# Machine-learning estimates for known or invented materials (not simulated directly)

[ML-r2SCAN] La3Rh2Pt (space group P6322): ΔHf = -0.92 eV/atom